Formula; Symmetry; Case; Functional; Remark; Result
ordered Ba0.4Sr0.6LaInS4; Pnnm; vacant La site (Va_{La}), Δμ at the growth limit of lowest defect ΔHf; ML-r2SCAN with HSE06 band edges; further charges may be stable; E_form (EF at midgap) 1.6 eV
HoCuS2; Pnma; Cl on S's site, in the growth that favours it most; ML-r2SCAN with HSE06 band edges; further charges may be stable; E_form (EF at midgap) 0.9 eV
SnGe2O6; P3221; interstitial Te; an ML model of the study of a defect (r2SCAN, against HSE06's band edges); further charges may be stable; formation energy of the defect with the Fermi level at mid-gap, under growth conditions that favour it 1.5 eV
AgZn3InS5; P1; Sn on In's site, in the growth that favours it most; ML-r2SCAN with HSE06 band edges; further charges may be stable; E_form (EF at midgap) 0.4 eV
Si2AsPCl2; P21; O at the Cl position (O_{Cl}); an ML model of the study of a defect (r2SCAN+rVV10, against HSE06's band edges, with one trapped carrier's self-interaction removed); further charges may be stable; formation energy of the defect with the Fermi level at mid-gap, under growth conditions that favour it 1.7 eV
magnesium titanium oxide (Mg3Ti2O7); Cmc21; Mg-on-Ti antisite defect (Mg_{Ti}), Δμ at the growth limit of lowest defect ΔHf; ML-r2SCAN with HSE06 band edges; further charges may be stable; E_form (EF at midgap) 0.9 eV
MgF2; Pbcn; Li on Mg's site, in the growth that favours it most; ML-r2SCAN with HSE06 band edges; further charges may be stable; E_form (EF at midgap) -1.1 eV
ordered Ga0.25Al0.75Sb; P-43m; Si at the Ga position (Si_{Ga}), Δμ at the growth limit of lowest defect ΔHf; ML-r2SCAN+rVV10 with HSE06 band edges; further charges may be stable; E_form (EF at midgap) 0.6 eV
Ag4Bi8S9I4O3; P1; interstitial H atom (H_{i}), Δμ at the growth limit of lowest defect ΔHf; ML-r2SCAN+rVV10 with HSE06 band edges; further charges may be stable; E_form (EF at midgap) 0.7 eV
Sc2CF2; P-3m1; interstitial Cu atom (Cu_{i}); an ML model of the study of a defect (r2SCAN+rVV10, against HSE06's band edges); further charges may be stable; formation energy of the defect with the Fermi level at mid-gap, under growth conditions that favour it 2.0 eV
NaAgCl2; R-3m; Cd on Ag's site; an ML model of the study of a defect (r2SCAN, against HSE06's band edges, with one trapped carrier's self-interaction removed); further charges may be stable; formation energy of the defect with the Fermi level at mid-gap, under growth conditions that favour it 0.7 eV
barium erbium bismuth oxide (Ba2ErBiO6); C2/m; Mg at the Er position (Mg_{Er}); an ML model of the study of a defect (r2SCAN, against HSE06's band edges); further charges may be stable; formation energy of the defect with the Fermi level at mid-gap, under growth conditions that favour it 0.2 eV
MgZn2TeSe2; I-4m2; vacant Mg site (Va_{Mg}), Δμ at the growth limit of lowest defect ΔHf; ML-r2SCAN+rVV10 with HSE06 band edges; further charges may be stable; E_form (EF at midgap) 1.2 eV
double perovskite La2MgTiO6; -; Al at the O position (Al_{O}), Δμ at the growth limit of lowest defect ΔHf; ML-r2SCAN with HSE06 band edges; further charges may be stable; E_form (EF at midgap) 1.3 eV
strontium oxide (SrO); P63mc; vacant O site (Va_{O}), Δμ at the growth limit of lowest defect ΔHf; ML-r2SCAN with HSE06 band edges; further charges may be stable; E_form (EF at midgap) -0.5 eV
ordered Zn0.5Cd0.5O; Cmcm; Cd-on-Zn antisite defect (Cd_{Zn}), Δμ at the growth limit of lowest defect ΔHf; ML-r2SCAN with HSE06 band edges; further charges may be stable; E_form (EF at midgap) 0.5 eV
Mg2ZnO3; Cmc21; Zr on Mg's site, in the growth that favours it most; ML-r2SCAN with HSE06 band edges; further charges may be stable; E_form (EF at midgap) 0.2 eV
Y4Te2Mo3O21; Cmmm; Al at the Mo position (Al_{Mo}); an ML model of the study of a defect (r2SCAN, against HSE06's band edges, with one trapped carrier's self-interaction removed); further charges may be stable; formation energy of the defect with the Fermi level at mid-gap, under growth conditions that favour it 3.7 eV
Sr2ZnMoO6; I4/m; La on Sr's site, in the growth that favours it most; ML-r2SCAN with HSE06 band edges; further charges may be stable; E_form (EF at midgap) -1.2 eV
enargite Cu3AsS4; -; O at the As position (O_{As}), Δμ at the growth limit of lowest defect ΔHf; ML-r2SCAN with HSE06 band edges; further charges may be stable; E_form (EF at midgap) 2.2 eV
Y7Ge2B7S24; R-3m; interstitial H, in the growth that favours it most; ML-r2SCAN+rVV10 with HSE06 band edges; further charges may be stable; E_form (EF at midgap) 0.9 eV
BS2; P21/c; Cl on S's site, in the growth that favours it most; ML-r2SCAN+rVV10 with HSE06 band edges; further charges may be stable; E_form (EF at midgap) 1.9 eV
cubic pyrochlore Ca2Ta2O7; -; interstitial Zn atom (Zn_{i}); an ML model of the study of a defect (r2SCAN, against HSE06's band edges); further charges may be stable; formation energy of the defect with the Fermi level at mid-gap, under growth conditions that favour it 1.3 eV
Ag2ZnSiS4; I-4; Zn on Ag's site, in the growth that favours it most; ML-r2SCAN with HSE06 band edges; further charges may be stable; E_form (EF at midgap) 0.8 eV
BaSrPH; C2/m; interstitial Cu, in the growth that favours it most; ML-r2SCAN with HSE06 band edges; further charges may be stable; E_form (EF at midgap) 0.8 eV
RbBS3; P21/c; O at the S position (O_{S}), Δμ at the growth limit of lowest defect ΔHf; ML-r2SCAN with HSE06 band edges; further charges may be stable; E_form (EF at midgap) 0.6 eV
potassium vanadium oxide (KVO3); Pbcm; interstitial H atom (H_{i}); an ML model of the study of a defect (r2SCAN, against HSE06's band edges); further charges may be stable; formation energy of the defect with the Fermi level at mid-gap, under growth conditions that favour it 0.0 eV
Ag2BeGeS4; I-4; interstitial H atom (H_{i}), Δμ at the growth limit of lowest defect ΔHf; ML-r2SCAN with HSE06 band edges; further charges may be stable; E_form (EF at midgap) 1.6 eV
ordered Mg0.5Zn0.5Se; P-4m2; Fe at the Mg position (Fe_{Mg}), Δμ at the growth limit of lowest defect ΔHf; ML-r2SCAN+rVV10 with HSE06 band edges; further charges may be stable; E_form (EF at midgap) 0.2 eV
SrAlInO4; Pca21; Ag on Al's site, in the growth that favours it most; ML-r2SCAN with HSE06 band edges; further charges may be stable; E_form (EF at midgap) 2.6 eV
AgGeSnP3; Cm; vacant P site (Va_{P}), Δμ at the growth limit of lowest defect ΔHf; ML-r2SCAN with HSE06 band edges; further charges may be stable; E_form (EF at midgap) 1.0 eV
Sc4O4Se3; Amm2; O vacancy, in the growth that favours it most; ML-r2SCAN with HSE06 band edges; further charges may be stable; E_form (EF at midgap) 1.4 eV